Estimates, from a fitted model

For each compound: ML-estimated band gap E_g [electron-volts]; ML-estimated bulk modulus [gigapascals]; ML-estimated characteristic Debye temperature [K]; ML-estimated linear thermal expansion coefficient [×10⁻⁶ K⁻¹]; ML-estimated formation enthalpy [eV/at.]
CsYCdS1.5Se1.5 = 2.8 29 190 17 -1.6
trigonal Cr6Mn5O24Pb [P-3, no. 147] = 1.1 50 370 11 -1.8
O6Pr2S = 6.0 110 390 14 -3.0
Al0.8In0.2P0.75Sb0.25 = 1.8 75 380 4.2 -0.53
As2Se2.91Te0.09 = 1.7 19 180 22 -0.15
Ga1.86Fe0.14O3 = 4.0 200 560 7.1 -2.2
Y2V3N7 = 1.2 150 540 7.6 -1.2
Zn2.85Cd0.15AgPS6 = 2.8 57 290 10 -0.66
Rb9Bi13O24 = 2.8 27 170 23 -1.4
YMnS3 = 1.3 70 330 13 -1.6
AgTe2Br = 1.1 25 130 22 -0.24
Zn0.9Cd0.1S = 3.4 75 330 7.1 -1.0
RbS15 = 2.4 11 180 32 -0.17
Ga2Se5Sr2 = 2.4 44 220 12 -1.5
BO12Sc2V3 = 3.2 110 470 5.4 -2.9
H2Mn8OSb4 = 0.9 53 250 19 -0.35
Ca3GeSe0.3O0.7 = 0.8 60 390 15 -1.6
BrO6SmSr2 = 3.5 100 370 16 -2.4
O6RhSr3Y = 2.6 130 430 11 -2.9
AgFe4InS8 = 0.66 74 290 11 -0.56
Cd0.94Hg0.06Te = 1.2 41 160 4.9 -0.49
NbSe4Tl3 = 1.7 24 120 21 -0.58
Cd3Ge2Na2Se8 = 2.3 27 180 12 -0.70
monoclinic Ca2Ho0.03Mn0.97RuO6 [P21/c, no. 14] = 0.61 160 520 12 -2.4